Surrogate-model predictions

ML-predicted r²SCAN gives Pᵢ migration in rock-salt MgO (Fm3̄m) (+5 charge state) a migration barrier of 3.2 eV.
surrogate HSE06 predicts that H at an interstitial site adjacent to Si replacing Zr in monoclinic ZrO₂ (P2₁/c) has a pairing energy for Fermi level at the host's own trapped hole's level (isolated defects minus complex) of 0.12 eV.
estimated HSE06 gives Zn replacing Ga adjacent to Mo replacing Ga in monoclinic Ga₂O₃ a pairing energy for Mo_Ga²⁺ + Zn_Ga¹⁻ ⇌ (Mo_Ga–Zn_Ga)¹⁺ (isolated defects minus complex) of 0.92 eV.
estimated HSE06 gives Zr replacing In adjacent to Be replacing In in c-In₂O₃ a pairing energy for Fermi level at the host's own trapped hole's level (isolated defects minus complex) of -0.06 eV.
ML-estimated HSE06 gives Sr replacing Sc adjacent to S replacing O in cubic Sc₂O₃ (Ia3̄) a pairing energy for S_O²⁺ + Sr_Sc¹⁻ ⇌ (S_O–Sr_Sc)¹⁺ (isolated defects minus complex) of 0.89 eV.
ML-HSE06 gives C on N's site next to Sr on Ga's site in wurtzite GaN (P63mc) (remark: shallow levels aren't counted) a (2+/0) transition level above the valence band of 0.83 eV.
ML-estimated HSE06 gives Hf on Zr's site next to a vacancy of Zr in ZrSiO4 (I41/amd) a pairing energy for neutral defects (isolated defects minus complex) of 0.08 eV.
surrogate HSE06 gives P replacing S adjacent to K replacing Mo in molybdenite (MoS₂) (P6₃/mmc) a pairing energy for K_Mo¹⁺ + P_S¹⁻ + h⁺ ⇌ (K_Mo–P_S)¹⁺ (isolated defects minus complex) of 1.43 eV.
ML-estimated HSE06 predicts that vanadium at an interstitial site adjacent to B replacing Si in alpha-quartz SiO₂ (P3₂21) (remark: shallow levels aren't counted) has a (1-/2-) double acceptor level above the valence band of 7.7 eV.
estimated HSE06 gives Sc replacing Ti adjacent to Be replacing Sr in tetragonal SrTiO₃ a pairing energy for neutral defects (isolated defects minus complex) of 0.33 eV.
estimated HSE06 predicts that Fe at an interstitial site adjacent to Ge replacing Si in β-Si₃N₄ has a pairing energy for Ge_Si²⁻ + Feᵢ⁰ ⇌ (Ge_Si–Feᵢ)²⁻ (isolated defects minus complex) of 0.79 eV.
ML-estimated HSE06 gives an O self-interstitial adjacent to Na at an interstitial site in alpha-Al₂O₃ (remark: shallow levels aren't counted) a (1+/1-) transition level below the conduction band of 4.38 eV.